Estimates, from a fitted model

compound | ML-estimated energy of formation [eV/atom]
Rh5Sb3 = -0.47
MgTi<sub>3</sub>Co<sub>3</sub>Te<sub>10</sub> = -0.60
ZrSi<sub>4</sub> = -0.42
Fe<sub>3</sub>N<sub>2</sub> (I4/mmm) = -0.15
YCoS<sub>3</sub> = -1.4
V2PdO6 = -1.9
ZrI4 = -1.0
Zr<sub>2</sub>Mn (I4/mcm) = -0.13
CsTaN<sub>2</sub> = -1.0
SiAg<sub>24</sub>Te<sub>2</sub>Pb<sub>3</sub>S<sub>18</sub> = -0.22
Li<sub>3</sub>O<sub>2</sub> = -1.9
Mn<sub>12</sub>Al = -0.07
sodium lutetium tetrafluoride (P-6) = -4.0
SnH<sub>2</sub> (P4<sub>2</sub>/mnm) = 0.19
Ge<sub>2</sub>Au = 0.01
KTaMoO<sub>6</sub> = -2.5
MnTeO<sub>4</sub> = -1.5
NbMnF<sub>7</sub> = -3.1
Tl<sub>3</sub>Sb = -0.05
FeI3 = -0.30
Ge<sub>3</sub>W<sub>5</sub> = 0.03
Ta<sub>5</sub>Ni<sub>3</sub> = -0.20
Lu<sub>1.09</sub>Ho<sub>0.03</sub>Ir<sub>0.98</sub>Sb<sub>0.9</sub> (F-43m) = -0.9
Ge2Bi2S5 = -0.38